Estimates, from a fitted model

For each compound: ML-estimated ε_∞; ML-estimated fundamental gap [electron-volts]
SrBi₂B₂O₇: 4.1 3.32
BaLaGaIr₃O₁₀: 7.6 0.39
ScBr₃ (scandium(III) bromide): 3.8 3.95
Sr₄Sn₃O₁₀: 3.7 4.11
AlFeS₃: 7.1 1.35
SrFeS2: 6.6 0.92
RbAlSe₂: 3.9 3.53
Na₂CuTe₂: 7.0 1.11
Pb1.83Zn0.15Nb1.85O6.39: 5.7 3.39
Sr2Zn0.1Ni0.9WO6: 4.3 3.22
K3Tl2F9: 2.2 4.77
CuSnTe₂: 15 0.58
ZnF: 3.5 3.18
Cs4CoBr6: 2.8 3.51
Mg₀.₈₅Fe₀.₁₅O: 3.2 3.57
Ga2CuS4 [Fd-3m]: 7.7 1.20
K₂LiGa₀.₂Al₀.₈As₂: 6.3 1.58
NaGa(MoO₄)₂: 3.4 4.00
P₄Se₅O: 6.5 2.34
BaB₅Fe₂As₃O₁₉: 3.2 2.70
K₂CaCr₂O₈: 3.4 2.53
Bi(AlO₂)₃: 3.5 3.76
Cd₂Si: 17 0.51
NaTi₂O₅: 4.2 3.38